Estimates for ideal, clean interfaces

At the ML-estimated r²SCAN+rVV10 level, Fm-3m TiN(100) on C2/m BaBiO3(010) (remark: this method failed a lab check: work of separation) shows a work of separation of 2.9 J/m². At the ML-estimated r²SCAN+rVV10 level, a P-4m2 InGaP2 (001) [zincblende (100)]/Fm-3m SrSe (100) junction shows a work of separation of 0.56 J/m². At the ML-estimated r²SCAN+rVV10 level, P63/mmc Re(0001) on Fd-3m YNi2(111) shows a work of separation of 3.65 J/m². At the ML-estimated r²SCAN+rVV10 level, a R-3m HgIn (01-12)/C2 Ni5Ge3 (100) junction shows a work of separation of 2.3 J/m². At the ML-estimated r²SCAN+rVV10 level, an Im-3m Mo (100)/Pnma TiB (101) junction shows a work of separation of 5.83 J/m². At the ML-estimated r²SCAN+rVV10 level, a R-3m Ge4As2Te7 (0001)/Immm Rb2PtS2 (011) junction shows a work of separation of 0.31 J/m². According to ML-estimated r²SCAN+rVV10, a P6_3/mmc MoS2 (0001)/R-3 La4Ti3O12 (01-12) junction has a work of separation of 0.46 J/m². According to ML-estimated r²SCAN+rVV10, a P6_3/mmc Co (10-10)/Pm-3m ScPd3 (100) junction has a work of separation of 3.63 J/m². According to ML-estimated r²SCAN+rVV10, an Ibam Ti6Ge5 (011)/Fm-3m KH (110) junction (remark: this method failed a lab check: work of separation) has a work of separation of 1.19 J/m². According to ML-estimated r²SCAN+rVV10, a P6/mmm YSi2 (10-10)/P4_2/mnm RuO2 (110) junction has a work of separation of 3.06 J/m². According to ML-estimated r²SCAN+rVV10, an I4/mcm Ni2B (110)/Pnma MoO3 (100) junction (remark: this method failed a lab check: work of separation) has a work of separation of 1.72 J/m². At the ML-estimated r²SCAN+rVV10 level, a P6/mmm YSi2 (10-10)/R-3m RbHoS2 (0001) junction (remark: this method failed a lab check: work of separation) shows a work of separation of 0.26 J/m². According to ML-estimated r²SCAN+rVV10, a P4/nmm LaOBr (001)/Fm-3m PbS (100) junction has a work of separation of 0.39 J/m². According to ML-estimated r²SCAN+rVV10, Cmcm HfSi2(001) on I4/mmm ZrH2(101) has a work of separation of 2.22 J/m². According to ML-estimated r²SCAN+rVV10, an Im-3m W (110)/Pnnm OsSb2 (110) junction (remark: this method failed a lab check: work of separation) has a work of separation of 2.75 J/m². At the ML-estimated r²SCAN+rVV10 level, Bi (0001) bonded to MoC (10−10) (tungsten carbide structure) (remark: this method has passed no lab check, and failed one on pairs that react) shows a work of separation of 0.89 J/m². According to ML-estimated r²SCAN+rVV10, a P6_3/mmc Ti3AlC2 (0001)/P2_12_12 Pd7Se4 (110) junction has a work of separation of 4.36 J/m². According to ML-estimated r²SCAN+rVV10, a Pm-3m LaCd (111)/Fm-3m Cu (111) junction has a work of separation of 2.25 J/m². At the ML-estimated r²SCAN+rVV10 level, a Pm-3m MgAg (100)/P4/mmm NbRu (110) junction shows a work of separation of 2.82 J/m². According to ML-estimated r²SCAN+rVV10, an Im-3m Ta (111)/Pnma YCuS2 (001) junction (remark: this method failed a lab check: work of separation) has a work of separation of 1.91 J/m². According to ML-estimated r²SCAN+rVV10, an I4_1/amd Sn (110)/Cmcm YSi (001) junction has a work of separation of 1.65 J/m². According to ML-estimated r²SCAN+rVV10, a Pn-3m Cu2O (111)/Fm-3m SrSe (100) junction has a work of separation of 1.11 J/m². At the ML-estimated r²SCAN+rVV10 level, a P6_3/mmc AuSn (10-10)/R-3m Ca2AsI (0001) junction (remark: this method failed a lab check: work of separation) shows a work of separation of 0.23 J/m². At the ML-estimated r²SCAN+rVV10 level, a Pnma Cr3C2 (001)/P6_3/mmc Zr (10-10) junction shows a work of separation of 4.27 J/m². At the ML-estimated r²SCAN+rVV10 level, an Im-3m Na (110)/Pa-3 PtP2 (110) junction (remark: this method failed a lab check: work of separation) shows a work of separation of 1.48 J/m². At the ML-estimated r²SCAN+rVV10 level, an I4/mcm Zr2Si (001)/R-3m Bi (01-12) junction shows a work of separation of 2.47 J/m². At the ML-estimated r²SCAN+rVV10 level, a Fm-3m VH2 (110)/Pnma BaCu2Se2 (100) junction (remark: this method failed a lab check: work of separation) shows a work of separation of 1.73 J/m². At the ML-estimated r²SCAN+rVV10 level, a P3_121 IrGe4 (10-11)/Pm-3m TiRe (100) junction shows a work of separation of 4.29 J/m². According to ML-estimated r²SCAN+rVV10, P42/mnm RuO2(110) on P42/mnm NiF2(110) (remark: this method failed a lab check: work of separation) has a work of separation of 2.05 J/m². At the ML-estimated r²SCAN+rVV10 level, a Fm-3m ZrC (100)/Pm-3m YMg (100) junction shows a work of separation of 2.17 J/m². At the ML-estimated r²SCAN+rVV10 level, a R32 Ni3Se2 (10-11)/I-4 Zr3Te (100) junction shows a work of separation of 2.43 J/m². At the ML-estimated r²SCAN+rVV10 level, an I-43d Cu15Si4 (110)/Pm-3m Ca3PN (110) junction (remark: this method failed a lab check: work of separation) shows a work of separation of 2.01 J/m².